Estimated by a model fitted to DFT

PaN(100) deposited on cubic La(111) by estimated r2SCAN+rVV10 -> ideal work of separation (W_sep) 2.11 J m⁻²